Estimates, from a fitted model

# ML-estimated band gap [electronvolts]; ML-estimated modulus of rigidity [gigapascals]; ML-estimated θ_D [K]
PbSe0.03S0.97, 0.43, 29.4, 190
Sr0.05Ca1.95PbO4 (space group Pbam), 2.91, 57, 400
Cu2ZnSn0.67Ge0.33S4, 1.64, 31.1, 320
Mg3.49Y0.0097Dy0.0003Sb2, 0.72, 16.3, 230
Ba1.724H2.447Cl0.85Br0.15, 3.21, 19.0, 240
Cs1 O6 S2 Sc1, 5.46, 18.9, 300
B1 Ba1 O4 Sc1, 5.52, 46.4, 420
Sb0.03P0.97, 0.52, 20.9, 310
CuCo0.3Rh0.7O2, 1.93, 48.9, 370
Zn0.95Cd0.05Te, 2.23, 22.6, 220
monoclinic Er1 H2 N1 O5 (space group #4), 4.62, 22.8, 350
Sn0.36Si0.66Ge0.94S2.93Se0.1, 2.41, 14.8, 240
As1 Se1 Sn1 Tm1, 0.31, 31.0, 230
Au1 I3, 1.00, 6.9, 100
Ca5 O26 Pb9 V3, 2.45, 33.9, 290
Na3 O14 Sb5, 3.47, 62, 460
orthorhombic Sn0.3P0.7 (space group #64), 0.81, 28.3, 290
Hg2 O4 Pb1, 1.79, 21.6, 180
F1 Fe2 S5 Sb1, 1.08, 20.7, 260
Gd12 O20 Ti1, 4.98, 64, 400
tetragonal Ag1 As2 Se2 Y3 (space group #115), 0.92, 33.2, 260
rhombohedral Ag0.04K0.96LaO2 (space group #166), 4.66, 37.0, 340
Cs2 Fe1 Se8 Si3, 2.05, 10.2, 170
Bi3 Li1 Pb1 S6, 0.79, 22.8, 200